Estimates for ideal, clean interfaces

Compound  Theory  Remark  Result
rhombohedral MgAl2Se4 (0001) covered by tetragonal bismuth oxyselenide (101)  estimated r2SCAN+rVV10  -  work of separation (WoS) 0.27 J/m2
molybdenum (110)–B-terminated ditungsten boride (001) interface  estimated r2SCAN+rVV10  this method has passed no lab check, and failed one on pairs that react  interfacial cleavage energy 5.4 J/m2
Zn(0001) on NbSi2(0001) (C40 structure)  estimated r2SCAN+rVV10  this method has passed no lab check, and failed one on pairs that react  interfacial cleavage energy 2.17 J/m2
AgMg (110)–calcium stannate (001) interface  estimated r2SCAN+rVV10  this method failed a lab check: a work of adhesion's change between two substrates  interfacial cleavage energy 1.8 J/m2
cubic rubidium hexachloroplatinate (100) covered by tetragonal zinc diphosphide (001)  estimated r2SCAN+rVV10  -  work of separation (WoS) 0.34 J/m2
silver (001)–Ta-terminated tungsten carbide-type tantalum nitride (10−11) interface  estimated r2SCAN+rVV10  this method has passed no lab check, and failed one on pairs that react  interfacial cleavage energy 2.82 J/m2
C49 zirconium disilicide (010) covered by CsCl-type HoHg (100)  estimated r2SCAN+rVV10  -  work of separation (WoS) 3.69 J/m2
Pm-3m HfIr3(100) on Pm-3m Ni3Si(100)  estimated r2SCAN+rVV10  -  work of separation (WoS) 5.46 J/m2
tetragonal CoPt (001) covered by cubic Ir3Ge7 (100)  estimated r2SCAN+rVV10  -  work of separation (WoS) 3.69 J/m2
tetragonal silver indium selenide (101) covered by tetragonal Nb3B2 (100)  estimated r2SCAN+rVV10  this method failed a lab check: work of separation  work of separation (WoS) 2.46 J/m2
tetragonal Zr3Te (110) covered by WC-type molybdenum phosphide (0001)  estimated r2SCAN+rVV10  -  work of separation (WoS) 4.89 J/m2
orthorhombic silicon diselenide (110) covered by cubic zirconia (110)  estimated r2SCAN+rVV10  -  work of separation (WoS) 0.3 J/m2
Pmmn TaNi3(001) on P4/nmm PbBrF(001)  estimated r2SCAN+rVV10  this method failed a lab check: work of separation  work of separation (WoS) 0.67 J/m2
B2 TiTc (110) covered by hexagonal BaAg5 (11-21)  estimated r2SCAN+rVV10  -  work of separation (WoS) 2.24 J/m2
P4/mmm CoPt(100) on P63mc Ru7B3(11-20)  estimated r2SCAN+rVV10  -  work of separation (WoS) 4.76 J/m2
1T'-MoTe2 (001) covered by orthorhombic dicobalt silicide (100)  estimated r2SCAN+rVV10  -  work of separation (WoS) 1.72 J/m2